At the ML-r2SCAN level, HfScGa (Fmmm) shows a longitudinal speed of sound of 4.70 km/s.
At the ML-r2SCAN level, a neutral Pd vacancy in Pd8In2Al (Immm) (Pd-rich) shows a change in total magnetic moment of 0.00 μB.
According to ML-r²SCAN+rVV10, C9H8SrO8 (P-1) has a C13 of 22 GPa.
According to ML-r2SCAN, Ti6MnSi2 (P-62m) has a total DOS at the Fermi energy calculated with SOC of 0.84 per eV per atom.
According to ML-r2SCAN, AgPtLaPd (Amm2) has an imaginary permittivity ε″ at 633 nm of 17.0.
At the ML-r²SCAN shifted to the HSE06 gap level, Cs2AgPu3Se12 (R-3m) shows an index of refraction at 589 nm for light polarized perpendicular to the c-axis of 2.88.
According to ML-r2SCAN, Pt2La7Ge2 (Imm2) has a minimum plasma frequency of 1.29 eV.
At the ML-r²SCAN + SOC level, Rb2NaTaGe2Se6 (I-42m) shows a band gap E_g including spin-orbit coupling (r2SCAN) of 1.78 eV.